Rough figures, taken from calculations and perturbed at random

approximate HSE06 run on silicon, Pt_Si substitutional defect adjacent to an interstitial Li atom finished: association energy for Pt_Si(-1) + Li_i(+1) + e⁻ → Pt_Si–Li_i(-1) = 0.88 eV
approximate HSE06 run on HfSiO4 (space group I41/amd), N on O's site next to Si on Hf's site finished: +1/0 charge-state transition energy above the VBM = 2.52 eV
approximate HSE06 run on wurtzite GaN, Ca_Ga substitutional defect with Cd on the Ga sublattice as its nearest neighbour finished: transition level above valence band (0/-1) = 0.21 eV
approximate HSE06 run on Hf0.5Zr0.5O2 in hafnia's polar orthorhombic form, with Hf and Zr in alternate (001) planes, substitutional C on the O sublattice paired with a F atom occupying an O site finished: stabilization energy of the pair in C_O(-2) + F_O(-1) → C_O–F_O(-3) = 0.04 eV
approximate HSE06 run on baddeleyite-type HfO2, Lu on the Hf site paired with a N atom occupying an O site (remark: the host may rearrange around Lu_Hf–N_O(+2); the host may rearrange around N_O(+3)) finished: stabilization energy of the pair in Lu_Hf(-1) + N_O(+3) → Lu_Hf–N_O(+2) = 1.16 eV
approximate HSE06 run on theta-Al2O3 (space group C2/m), F atom occupying an O site paired with a missing Al atom finished: binding energy (attraction positive) for F_O(+1) + v_Al(0) → F_O–v_Al(+1) = 0.79 eV
approximate HSE06 run on rutile SnO2 (space group P42/mnm), 1NN complex of one In atom in place of a host Sn atom with N occupying one O site finished: +3/-1 thermodynamic level (from VBM) = 1.55 eV
approximate HSE06 run on β-Ga2O3, Be_Ga-N_O complex (remark: Be_Ga–N_O(+2) has rearranged away from the named sites; the host may rearrange around Be_Ga–N_O(+2)) finished: binding energy (positive if they attract) (Be_Ga(0) + N_O(+2) → Be_Ga–N_O(+2)) = 2.09 eV
approximate HSE06 run on zircon-type ZrSiO4, P on Si's site next to a vacancy of Si (remark: the host may rearrange around P_Si–v_Si(+3); P_Si–v_Si(+3) has rearranged away from the named sites; the host may rearrange around P_Si–v_Si(+2); P_Si–v_Si can rearrange into a lower defect; a lower state of P_Si–v_Si(+2) may be missing; a lower state of P_Si–v_Si(+3) may be missing) finished: ε(+3/+2) referenced to the valence band edge = 0.17 eV
approximate HSE06 run on SnO (space group P4/nmm), interstitial B diffusion, tetragonal, charge +1 (remark: r2SCAN's barrier changed by +0.57 eV from the smaller supercell to the larger, so it may not be converged in the cell's size) finished: long-range migration barrier (within the (0 0 1) plane) = 1.53 eV
approximate HSE06 run on wurtzite AlN, Si(Al) diffusing via V(Al) carrying total charge -2 finished: long-range migration barrier (within the (0 0 1) plane) = 3.28 eV
approximate HSE06 run on 2H-MoS2, nearest-neighbour pair of Nb occupying one Mo site and F substituting for S finished: E_B (neutral) = 1.51 eV